ML estimates

Er₃Si₅ on top of diamond(001) | ML-r2SCAN with HSE06 band edges (remark: this method failed a lab check; 4f levels left out) | n-type barrier height 4.38 eV
ErPt3 on β-Ga2O3(001) | ML-r2SCAN with HSE06 band edges (remark: this method failed a lab check; 4f levels left out) | n-type barrier height 0.31 eV